Predictions of a model fitted to DFT (not first-principles results).

With ML-r2SCAN+rVV10, we obtain for amorphous indium-tin-tellurium (10 at.% In, 5 at.% Sn and 85 at.% Te) (remark: a learned potential made the glass) a density ρ of 5.9 g/cm3. Calculations on Cu2NiLi in Fm-3m with ML-r2SCAN+rVV10 yield an estimated band gap of 0.0 eV. With ML-HSE06, we obtain for the CdTeP2O7(2-10) surface in P-1 (from the bulk band edges) an ionization potential of 8.3 eV. With ML-PBEsol, we obtain for the (110) surface of BaSrNiWO6 in F-43m an ionization potential of 5.6 eV. With ML-r2SCAN+rVV10, we obtain for single-layer α-In2Se3 (tetrahedral In down)/Cu(111) a work per unit area to rigidly separate the interface of 0.7 J m⁻². Calculations on the GaN/a-B0.8P0.2O1.7 interface with ML-r2SCAN with hybrid band edges (remark: a learned potential made the glass; this method failed a lab check) yield a CBM of the insulator relative to the semiconductor of 4.8 eV. With ML-r2SCAN+rVV10 with HSE06 band edges, we obtain for P42/mnm MgF2(110) on P21/c Pb2O3(10-1) a VBM of the film relative to the substrate of -3.7 eV. With ML-r2SCAN, we obtain for Rb9Ti4Tl9TeO28 in Pmm2 an electron effective mass m* of 0.5 m₀. With ML-r2SCAN, we obtain for CuDy2B8O16 in P2_1/c an effective hole mass of 21 m₀. With ML-r2SCAN with HSE06's shift, we obtain for amorphous Au51Ni49 oxide (remark: a learned potential made the glass; this method failed a lab check) an estimated Tauc-plot optical bandgap of 3.1 eV. With ML-r2SCAN, we obtain for Sc4Y in I4/mmm a resistivity ρ at 300 K of 85 μΩ·cm. Calculations on manganese dissolved at low concentration in calcium metal in Im-3m with ML-r2SCAN yield a heat of solution with respect to the pure elemental solute of 0.7 eV.